Machine-learning estimates, not calculations

ML-estimated r²SCAN+rVV10 predicts that CaZrO3(010) on a RbAu(110) substrate has an ideal work of separation of 0.61 J/m2.
ML-estimated r²SCAN+rVV10 predicts that Pm-3m TmTl(111) on I4/mmm TaNi2(110) has an ideal work of separation of 2.98 J/m2.
ML-estimated r²SCAN+rVV10 gives Pm-3m ThTe(100) on Fm-3m PbS(100) (remark: this method failed a lab check: work of separation) an ideal work of separation of 2.84 J/m2.
ML-estimated r²SCAN+rVV10 gives As2O5(100) on a SrS(100) substrate an ideal work of separation of 1.44 J/m2.
ML-estimated r²SCAN+rVV10 predicts that Pt3Si(10-1) on a CuGaS2(101) substrate (remark: this method failed a lab check: work of separation) has an ideal work of separation of 1.35 J/m2.
ML-estimated r²SCAN+rVV10 predicts that P6/mmm HfB2(11-20) on Fd-3m LaNi2(100) has an ideal work of separation of 4.05 J/m2.
ML-estimated r²SCAN+rVV10 gives ZnGa2O4(100) on a NaBr(100) substrate an ideal work of separation of 0.78 J/m2.
ML-estimated r²SCAN+rVV10 gives ZrCl2(0001) on a SiC(110) (F-43m) substrate an ideal work of separation of 0.33 J/m2.
ML-estimated r²SCAN+rVV10 gives the Mg-terminated MgB2(0001) (aluminium diboride type)–Hf(0001) interface (remark: this method has passed no lab check, and failed one on pairs that react) an ideal work of separation of 2.7 J/m2.
ML-estimated r²SCAN+rVV10 gives Ti5Te4(100) on a BiTi8O7(010) substrate an ideal work of separation of 0.63 J/m2.
ML-estimated r²SCAN+rVV10 gives TaN(11-20) (P-62m) on a MgF2(100) substrate (remark: this method failed a lab check: work of separation) an ideal work of separation of 1.27 J/m2.
ML-estimated r²SCAN+rVV10 predicts that Nb3B4(001) on a Na(100) substrate has an ideal work of separation of 1.23 J/m2.